Estimated by a model fitted to DFT

crystal  symmetry  case  theory  remark  result
monoclinic HfO2  -  first-neighbour pair formed by substitutional Zr on the Hf site and a single K atom replacing Hf  ML-predicted HSE06  -  binding energy of the +1 complex -0.07 eV
sphalerite ZnSe  -  nearest-neighbour configuration of one Ge atom in place of a host Zn atom and a single As atom replacing Zn  estimated HSE06  shallow levels aren't counted  energy of the +3/+1 transition above the valence band top 0.92 eV
molybdenite (MoS2)  P63/mmc  complex of a sodium atom occupying a molybdenum site and selenium on the sulfur site  ML-HSE06  -  binding energy (positive if they attract) (Na_Mo(-2) + Se_S(0) → Na_Mo–Se_S(-2)) 0.13 eV
SiGe  F-43m  B(i) in the 0 charge state, ordered zinc-blende  ML-r2SCAN  -  energy barrier for diffusion (excluding formation) 0.79 eV
θ-Al2O3  -  nearest-neighbor pair of tellurium substituting for oxygen and a beryllium atom occupying an aluminum site  estimated HSE06  -  reaction energy gain for Be_Al(-1) + Te_O(+1) → Be_Al–Te_O(0) 1.8 eV
rhombohedral LaAlO3  -  0 state of Ag atom at an interstitial site  ML-estimated HSE06  -  migration barrier 1.18 eV
zinc-blende CdTe  -  first-neighbour pair formed by the Y-on-Cd substitution and Li on the Cd sublattice  estimated HSE06  -  binding energy (positive if they attract) (Fermi level at the valence band's top) 0.33 eV
fluorite CaF2  -  Si occupying one Ca site immediately neighbouring the Mo-on-Ca substitution  surrogate HSE06  -  binding energy (positive if they attract) (Mo_Ca(-1) + Si_Ca(-1) → Mo_Ca–Si_Ca(-2)) 1.56 eV